# Predictions of a model fitted to DFT for materials that may not exist (not first-principles results)

Compound & Theory & Remark & ΦBn [eV] \\
\hline
cubic Fe(110) contact to tetragonal NdPO₄(100) & ML-r²SCAN+rVV10 with HSE06 band edges & this method failed a lab check; 4f levels left out & 3.0 \\
Fm-3m ScAs(100) on Fm-3m LiF(100) & ML-r²SCAN+rVV10 with HSE06 band edges & this method failed a lab check & 5.1 \\
rhombohedral Pt₃Te₄(0001) contact to cubic SiC₂N₄(100) & ML-r²SCAN+rVV10 with HSE06 band edges & this method failed a lab check & 3.4 \\
cubic NbRh₃(100) contact to tetragonal Cu₂ZnGeSe₄(001) & ML-r²SCAN+rVV10 with HSE06 band edges & this method failed a lab check & 0.3 \\
cubic SrTl(110) contact to cubic NbRuSb(110) & ML-r²SCAN+rVV10 with HSE06 band edges & this method failed a lab check & 0.4 \\
trigonal SiTe₂(011̄1) contact to trigonal CaZn₂P₂(0001) & ML-r²SCAN+rVV10 with HSE06 band edges & this method failed a lab check & 1.5 \\
P63/mmc Mg(0001) on F-43m ScPtSb(100) & ML-r²SCAN+rVV10 with HSE06 band edges & this method failed a lab check & 0.8 \\
rhombohedral PtCoO₂(0001) contact to monoclinic YNbO₄(010) & ML-r²SCAN+rVV10 with HSE06 band edges & this method failed a lab check & 1.4 \\
rhombohedral Sb(0001) contact to cubic CaF₂(110) & ML-r²SCAN+rVV10 with HSE06 band edges & this method failed a lab check & 4.8 \\
cubic Cu₃Au(100) contact to hexagonal InGaO₃(101̄2) & ML-r²SCAN+rVV10 with HSE06 band edges & this method failed a lab check & 0.0 \\
cubic Au(111) contact to SrMgF₄(101) [I4₁/a] & ML-r²SCAN+rVV10 with HSE06 band edges & this method failed a lab check & 4.5 \\
Im-3m Ra(110) on R3c ZnSnO3(11-20) & ML-r²SCAN+rVV10 with HSE06 band edges & this method failed a lab check & -0.4 \\